Neural-network predictions:

With ML-r²SCAN+rVV10 with HSE06 band edges, we obtain for cubic FeRh (110) on a cubic MgO (100) substrate, coincidence cell 2 (remark: this method failed a lab check) a ΦBn of 3.43 eV. Calculations on hexagonal Ni3N (0001) on a tetragonal HfO2 (100) substrate with ML-r²SCAN+rVV10 with HSE06 band edges (remark: this method failed a lab check) yield a ΦBn of 2.57 eV. Calculations on Fm-3m HfB12(110) on I41/a BaWO4(001) with ML-r²SCAN+rVV10 with HSE06 band edges (remark: this method failed a lab check) yield a ΦBn of 1.40 eV. Calculations on hexagonal RhTe (10-10) on a cubic Sr3BiN (110) substrate with ML-r²SCAN+rVV10 with HSE06 band edges (remark: this method failed a lab check) yield a ΦBn of 0.85 eV. Calculations on cubic CoAl (110) on a cubic RbMnF3 (110) substrate with ML-r²SCAN+rVV10 with HSE06 band edges (remark: this method failed a lab check) yield a ΦBn of 2.64 eV. With ML-r²SCAN+rVV10 with HSE06 band edges, we obtain for rhombohedral Ti2O3 (01-12) on a tetragonal PtS (101) substrate (remark: this method failed a lab check) a ΦBn of 0.65 eV. With ML-r²SCAN+rVV10 with HSE06 band edges, we obtain for trigonal PtSe2 (0001) on a tetragonal ZrO2 (100) substrate, coincidence cell 2 (remark: this method failed a lab check) a ΦBn of 3.61 eV. Calculations on TiSi2 (010) (Cmcm) on an orthorhombic ZnSiN2 (120) substrate with ML-r²SCAN+rVV10 with HSE06 band edges (remark: this method failed a lab check) yield a ΦBn of 2.03 eV. With ML-r²SCAN+rVV10 with HSE06 band edges, we obtain for orthorhombic TiGe2 (111) on a tetragonal Ba2ZrS4 (001) substrate, coincidence cell 2 (remark: this method failed a lab check) a ΦBn of -0.41 eV. Calculations on hexagonal Ti3Al (0001) on a rhombohedral AgInO2 (11-20) substrate, coincidence cell 2 with ML-r²SCAN+rVV10 with HSE06 band edges (remark: this method failed a lab check) yield a ΦBn of -0.24 eV. Calculations on P6/mmm YSi2(11-20) on R-3c LaAlO3(11-20) with ML-r²SCAN+rVV10 with HSE06 band edges (remark: this method failed a lab check) yield a ΦBn of 1.20 eV. Calculations on hexagonal Cr2AlC (0001) on a tetragonal LaOF (001) substrate with ML-r²SCAN+rVV10 with HSE06 band edges (remark: this method failed a lab check) yield a ΦBn of 2.71 eV. With ML-r²SCAN+rVV10 with HSE06 band edges, we obtain for cubic YPt3 (100) on an orthorhombic SrH2 (011) substrate (remark: this method failed a lab check) a ΦBn of 1.31 eV. With ML-r²SCAN+rVV10 with HSE06 band edges, we obtain for Pnma PtGe(101) on P-1 Mg2V2O7(001) (remark: this method failed a lab check) a ΦBn of 0.54 eV. Calculations on cubic NbN (100) on a cubic RbH (100) substrate with ML-r²SCAN+rVV10 with HSE06 band edges (remark: this method failed a lab check) yield a ΦBn of 0.45 eV. With ML-r²SCAN+rVV10 with HSE06 band edges, we obtain for cubic Nb3Au (100) on a cubic BP (110) substrate (remark: this method failed a lab check) a ΦBn of 1.16 eV. Calculations on tetragonal NbP (001) on an orthorhombic SrBi2Ta2O9 (100) substrate with ML-r²SCAN+rVV10 with HSE06 band edges (remark: this method failed a lab check) yield a ΦBn of 0.97 eV. Calculations on cubic ScRh3 (100) on a tetragonal NiSi3P4 (100) substrate with ML-r²SCAN+rVV10 with HSE06 band edges (remark: this method failed a lab check) yield a ΦBn of 0.53 eV. With ML-r²SCAN+rVV10 with HSE06 band edges, we obtain for Pnma PtSi(011) on Pca21 CoAsS(010) (remark: this method failed a lab check) a ΦBn of 0.78 eV. With ML-r²SCAN+rVV10 with HSE06 band edges, we obtain for I41md NbAs(001) on Pnma Ca2Sn(001) (remark: this method failed a lab check) a ΦBn of 0.39 eV. With ML-r²SCAN+rVV10 with HSE06 band edges, we obtain for hexagonal BaAg5 (0001) on a cubic CdS (110) substrate (remark: this method failed a lab check) a ΦBn of 0.26 eV. Calculations on hexagonal Ta2AlC (0001) on a rhombohedral AlF3 (01-12) substrate with ML-r²SCAN+rVV10 with HSE06 band edges (remark: this method failed a lab check) yield a ΦBn of 2.94 eV. With ML-r²SCAN+rVV10 with HSE06 band edges, we obtain for cubic TiW (100) [bcc (100)] on an orthorhombic OsAs2 (101) substrate (remark: this method failed a lab check) a ΦBn of 0.64 eV. With ML-r²SCAN+rVV10 with HSE06 band edges, we obtain for P63/mmc Nb2AlC(0001) on F-43m AlAs(110) (remark: this method failed a lab check) a ΦBn of 0.58 eV.